- RaBeSi2As4 in P21212: ML-DFT-HSE06 ΔEf -0.43 eV per atom
- amorphous Ni59In41 oxynitride with 35% N: ML-r²SCAN+rVV10 (remark: a learned potential made the glass) formation energy -0.94 eV per atom